Estimated by a model fitted to DFT

Q: What does estimated r²SCAN+rVV10 give for the interface between Pd(111) and OsO2(101) (remark: this method has passed no lab check, and failed one on pairs that react)?
A: The work of separation W_sep is 2.22 J/m².

Task: estimate the estimated r²SCAN+rVV10 result for HfIr3(110) on top of ZrMo2(100).
Answer: work of separation W_sep 5.93 J/m²

Task: estimate the estimated r²SCAN+rVV10 result for NdTe(100) on top of InAs(100) (remark: this method failed a lab check: work of separation).
Answer: work of separation W_sep 1.18 J/m²

Q: What does estimated r²SCAN+rVV10 give for Mo2C(010) on top of CsCl(110) (remark: this method failed a lab check: work of separation)?
A: The work of separation W_sep is 0.75 J/m².

Task: estimate the estimated r²SCAN+rVV10 result for F-43m CdTe(110) on Pm-3m SrTiO3(100).
Answer: work of separation W_sep 0.41 J/m²

Task: estimate the estimated r²SCAN+rVV10 result for Pm-3m NiAl(110) on Pm-3m LuPd(110).
Answer: work of separation W_sep 2.76 J/m²

Q: What does estimated r²SCAN+rVV10 give for PtSi(100) on top of LaMg2(111)?
A: The work of separation W_sep is 3.16 J/m².

Task: estimate the estimated r²SCAN+rVV10 result for CoSi(110) on top of Fe(100).
Answer: work of separation W_sep 3.86 J/m²

Q: What does estimated r²SCAN+rVV10 give for Nb(110) on top of RbLuO2(10-14) (remark: this method failed a lab check: work of separation)?
A: The work of separation W_sep is 0.9 J/m².

Q: What does estimated r²SCAN+rVV10 give for NbIr(110) on top of HoMg(100)?
A: The work of separation W_sep is 3.51 J/m².

Q: What does estimated r²SCAN+rVV10 give for I4mm Pb2ZrTiO6(100) [perovskite (110)] on Fm-3m PbS(110)?
A: The work of separation W_sep is 0.98 J/m².

Task: estimate the estimated r²SCAN+rVV10 result for BaAg5(10-10) on top of NiSb(0001).
Answer: work of separation W_sep 2.21 J/m²

Task: estimate the estimated r²SCAN+rVV10 result for BaSnO3(110) on top of SiSe2(010).
Answer: work of separation W_sep 0.35 J/m²

Q: What does estimated r²SCAN+rVV10 give for the interface between V(110) and YPO4(100) (remark: this method failed a lab check: a work of adhesion's change between two substrates)?
A: The work of separation W_sep is 1.28 J/m².

Task: estimate the estimated r²SCAN+rVV10 result for I4/mcm Mo5Si3(100) on P6/mmm YCu5(10-10).
Answer: work of separation W_sep 3.26 J/m²

Task: estimate the estimated r²SCAN+rVV10 result for WN(10-12) on top of Mo(110).
Answer: work of separation W_sep 5.15 J/m²